{"compound": "monoclinic HfMo₃Cl₁₀", "space_group": "C2/m", "method": "ML-HSE06 with spin-orbit coupling where it matters, averaged at 300 K, over all directions", "average hole effective mass (HSE06) [m_e]": 8.9}
{"compound": "I4/mcm TlInSe2(110) on P41212 SiO2(100)", "method": "ML-r2SCAN+rVV10", "remark": "this method failed a lab check", "ideal work of separation [J m-2]": 1.15}
{"compound": "tetragonal NbRh₅Zn₄", "space_group": "P4/mmm", "method": "ML-r²SCAN", "plasma frequency [eV]": 4.73}
{"compound": "Pnnm NiSb2(010) on Fm-3m K2O(110)", "method": "ML-r2SCAN+rVV10 with HSE06 band edges", "remark": "this method failed a lab check", "n-type Schottky barrier [eV]": 1.42}
{"compound": "Ti₂₅.₇Pb₁₁.₅O₆₂.₈ glass", "method": "ML-r²SCAN", "remark": "a learned potential made the glass", "zero-frequency dielectric constant": 29.7}
{"compound": "Mo₃Pb gate electrode on amorphous SiO₂", "method": "ML-r²SCAN", "remark": "a learned potential made the glass", "work of separation with slabs frozen at the interface geometry [J m-2]": 0.17}
{"compound": "Hf₁₅.₉Si₁₀.₇Ta₅.₈O₆₇.₆ glass", "method": "ML-r2SCAN+rVV10", "remark": "a learned potential made the glass", "modulus of elasticity in tension [GPa]": 98}
{"compound": "MgCu₂(110) [Fd3̄m]/Bi₂Se₃(0001) [R3̄m] interface", "method": "ML-r2SCAN+rVV10 with HSE06 band edges", "remark": "this method failed a lab check", "n-type Schottky barrier [eV]": -0.72}
{"compound": "interface of Cd₀.₆₈₇₅Zn₀.₃₁₂₅Se with Sn₀.₁₂₅Ge₀.₈₇₅, pseudomorphic on InP(001)", "method": "ML-HSE06 with spin–orbit coupling", "remark": "this method failed a lab check", "E_c(second layer) - E_c(first layer) [eV]": -0.05}
{"compound": "Sc₁₈Si₁₂.₇Y₆.₇O₆₂.₅ glass", "method": "ML-r²SCAN", "remark": "a learned potential made the glass", "formation energy per atom (ΔE_f) [eV/atom]": -3.43}
{"compound": "Si₂₈Y₁₁Ca₁.₆O₂₉.₇N₂₉.₇ glass", "method": "ML-r2SCAN with HSE06's shift", "remark": "a learned potential made the glass; this method failed a lab check", "estimated optical gap E_opt from Tauc extrapolation [eV]": 4.60}
{"compound": "amorphous SiO₂/HfO₂ with a mixed-oxide dipole layer (75% Sn, 25% Tb)", "method": "ML-r²SCAN", "remark": "a learned potential made the glass; this method failed a lab check; the HfO2 is largely crystalline", "V_th shift [V]": -0.108}